Estimated by a model fitted to DFT

gallium nitride, cobalt interstitial next to the vanadium interstitial; ML-estimated DFT-HSE06 (remark: shallow levels aren't counted); charge-state transition level (5+/4+) referenced to the VBM: 0.48 eV